Machine-learning estimates, not calculations

* baddeleyite (ZrO2), Al on Zr's site next to interstitial Cu: surrogate HSE06 binding energy with the Fermi level at the host's own trapped hole's level 0.57 eV
* theta-Al2O3, complex of the Si_Al substitutional defect and the C_Al substitutional defect at nearest-neighbour separation: ML-predicted HSE06 binding energy (positive if they attract) (C_Al(+1) + Si_Al(+1) → C_Al–Si_Al(+2)) -0.12 eV
* HfZrO4 (Pc), Ca on Zr's site next to La on Hf's site, an ordered alloy: estimated HSE06 (remark: shallow levels aren't counted) +1/0 ionization level above the VBM 0.7 eV
* SiC (F-43m), Ca(i), q = +2, 3C: surrogate r2SCAN activation energy for migration 2.25 eV